KIn3F10 in Fm-3m was studied in ML-r2SCAN0, where its total magnetic moment per atom equals 0.000 μB/atom. Ba₃Ge₄PbSe₁₂ in Imm2 was studied in ML-r2SCAN+rVV10, where its splitting between the lowest and second-lowest conduction bands equals 0.03 eV. Within ML-r²SCAN, Ba₃FeO₉Ti₂ in P3̄m1 is found to have a bulk/shear modulus ratio of 1.72. Within ML-r2SCAN+rVV10, a WC (101̄0)/HfSi₂ (010) junction is found to have a V_CPD of 1.37 eV. Mn₂NbRh in F4̄3m was studied in ML-r²SCAN, where its R(650 nm) equals 57.5 %. Br₂Na₄O in I4/mmm was studied in ML-r2SCAN+rVV10, where its Debye temperature (ΘD) equals 282 K. PtCu12Au3 in P4/mmm was studied in ML-r²SCAN, where its Im(ε) at 633 nm equals 12.1. Within ML-r2SCAN+rVV10 and r2SCAN, AgBeGaTe₃ in Pc is found to have a centre of the most intense infrared absorption band of 423 cm-1. Within ML-r²SCAN, Mg2PdBi in P4/mmm is found to have an Im(ε) at 633 nm of 11.2. Within ML-r²SCAN, orthorhombic PdSnYb is found to have an abs. cross section per particle volume (small sphere in water, 700–1350 nm) of 6.97 μm²/μm³. Within ML-r²SCAN, Co₆CuSn₅ in Immm is found to have a bulk modulus of 125 GPa. Within ML-r²SCAN, Cu₂F₂SSr₂Te in R3̄m is found to have a Young modulus of 71 GPa. a TaO₂ (100)/Lu₂Ti₂O₇ (110) junction was studied in ML-r2SCAN+rVV10, where its smallest cross-interface atomic separation equals 1.86 angstrom. Within ML-r²SCAN, LaSc3C2Se2 in P3m1 is found to have a R(633 nm) of 36.9 %. Within ML-r²SCAN, Cu₂La₂O₅ in P4₂/m is found to have a crystal binding energy relative to isolated atoms of 5.71 eV atom⁻¹. Ag₂Al₂BaZn₂ in R3̄m was studied in ML-r²SCAN, where its abs. cross section per particle volume (small sphere in water, 700–1350 nm) equals 5.22 μm²/μm³.